Estimated by a model fitted to DFT

We ran ML-estimated HSE06 on C on the O sublattice in the first coordination shell of an extra K atom between lattice sites in MgO (space group Fm-3m) and found that its energy lowering upon pairing, C_O(-1) + K_i(+1) → C_O–K_i(0) is 0.83 eV.
When O on the Ge sublattice directly beside an extra N atom between lattice sites in germanium is calculated with ML-predicted HSE06 (remark: shallow levels aren't counted), the transition level above valence band (+1/0) is 0.43 eV.
When Al occupying one Si site and the B_Ge substitutional defect on neighbouring sites in zinc-blende SiGe (an ordered alloy) is calculated with estimated HSE06, the binding energy of the complex formed via Al_Si(-1) + B_Ge(-1) → Al_Si–B_Ge(-2) is -0.31 eV.
When In_int, q = +1 in HfO2 (space group P21/c) (monoclinic) is calculated with surrogate r2SCAN, the hopping barrier for long-range diffusion is 2.18 eV.
We ran estimated HSE06 on a complex of a C_Al substitution and a Li_Al substitution in w-AlN (remark: shallow levels aren't counted) and found that its transition level for +2/+1 relative to the VBM is 0.27 eV.
We ran surrogate r2SCAN on interstitial Ge atoms with charge +2 in cuprite Cu2O and found that its migration barrier is 0.69 eV.
We ran estimated r2SCAN on interstitial S diffusion in Y2O3 (space group Ia-3) (bixbyite, charge 0) and found that its migration barrier is 1.21 eV.
When interstitial Cr with charge +1 in zinc-blende ZnSe is calculated with surrogate HSE06, the long-range migration barrier is 0.5 eV.